# Approximate values from a learned model for materials that may not exist (not calculations)

monoclinic Rb$_{2}$MgPuSe$_{4}$ [P2/m]; ML-r²SCAN+rVV10 shifted to the HSE06 gap; α$_{dir}$(589 nm): 7.1 per μm
orthorhombic Ti$_{2}$NbCu [Cmcm]; ML-r²SCAN; 633 nm reflectance: 61.3 %